Estimates for ideal, clean interfaces

BaGeF6 (10-10)/CaO (100) interface
functional: ML-r2SCAN+rVV10
work per unit area to separate the interface into two free surfaces: 0.3 J/m^2

Im-3m Na(110) on P-3m1 Ge2Sb2Te5(0001)
functional: ML-r2SCAN+rVV10
remark: this method failed a lab check: work of separation
work per unit area to separate the interface into two free surfaces: 0.87 J/m^2

P6422 TaSi2(10-10) on Fm-3m Ag(110)
functional: ML-r2SCAN+rVV10
work per unit area to separate the interface into two free surfaces: 2.21 J/m^2

Pm-3m CsCl(100) on Pnma SrHfO3(010)
functional: ML-r2SCAN+rVV10
work per unit area to separate the interface into two free surfaces: 0.63 J/m^2

Ir2Si (001)/YGe3 (001) interface
functional: ML-r2SCAN+rVV10
work per unit area to separate the interface into two free surfaces: 3.09 J/m^2

α-W (110)/Pt3Si (10-1) interface
functional: ML-r2SCAN+rVV10
work per unit area to separate the interface into two free surfaces: 4.5 J/m^2

Au (111)/BaF2 (110) stack
functional: ML-r2SCAN+rVV10
remark: this method failed a lab check: a work of adhesion's change between two substrates
reversible work per unit area to separate the interface into two free surfaces: 0.39 J/m^2

Sn (100)/ZrOS (110) interface
functional: ML-r2SCAN+rVV10
remark: this method failed a lab check: work of separation
work per unit area to separate the interface into two free surfaces: 0.57 J/m^2

I4/mcm Hf2Ge(211) on P4/nmm PrOCl(001)
functional: ML-r2SCAN+rVV10
remark: this method failed a lab check: work of separation
work per unit area to separate the interface into two free surfaces: 0.63 J/m^2

Ir(111) on NbB(111) (CrB structure)
functional: ML-r2SCAN+rVV10
remark: this method has passed no lab check, and failed one on pairs that react
reversible work per unit area to separate the interface into two free surfaces: 5.19 J/m^2

MnAl (001)/SrAg5 (0001) interface
functional: ML-r2SCAN+rVV10
work per unit area to separate the interface into two free surfaces: 2.23 J/m^2

K (110)/In (110) interface
functional: ML-r2SCAN+rVV10
work per unit area to separate the interface into two free surfaces: 0.78 J/m^2

ZrCoBi (100)/BiOCl (001) interface
functional: ML-r2SCAN+rVV10
work per unit area to separate the interface into two free surfaces: 0.73 J/m^2

Nb4N5 (100)/Os (10-10) interface
functional: ML-r2SCAN+rVV10
work per unit area to separate the interface into two free surfaces: 3.43 J/m^2

HfTe2 (0001)/NbAs2 (20-1) interface
functional: ML-r2SCAN+rVV10
work per unit area to separate the interface into two free surfaces: 0.45 J/m^2

TiN (100)/TiCoSb (100) interface
functional: ML-r2SCAN+rVV10
remark: this method failed a lab check: work of separation
work per unit area to separate the interface into two free surfaces: 2.07 J/m^2

FeAl3Si2 (100)/Sn (100) interface
functional: ML-r2SCAN+rVV10
work per unit area to separate the interface into two free surfaces: 1.28 J/m^2

TiAl (110)/Mg (0001) interface
functional: ML-r2SCAN+rVV10
work per unit area to separate the interface into two free surfaces: 2.01 J/m^2

hexagonal YSi2 (10-10)/Si3Ge (110) [diamond structure (100)] interface
functional: ML-r2SCAN+rVV10
remark: this method failed a lab check: work of separation
work per unit area to separate the interface into two free surfaces: 2.44 J/m^2

tetragonal YSi2 (103)/YbIn (100) interface
functional: ML-r2SCAN+rVV10
work per unit area to separate the interface into two free surfaces: 1.92 J/m^2

Pnnm CrB4(100) on I41/amd Sn(100)
functional: ML-r2SCAN+rVV10
work per unit area to separate the interface into two free surfaces: 2.96 J/m^2

Pb (100)/LaBi (100) interface
functional: ML-r2SCAN+rVV10
work per unit area to separate the interface into two free surfaces: 0.83 J/m^2

hexagonal Co (0001)/CdZnTe2 (112) [zincblende (110)] interface
functional: ML-r2SCAN+rVV10
remark: this method failed a lab check: work of separation
work per unit area to separate the interface into two free surfaces: 1.38 J/m^2

Fe (111)/Ta2AlC (0001) interface
functional: ML-r2SCAN+rVV10
work per unit area to separate the interface into two free surfaces: 4.59 J/m^2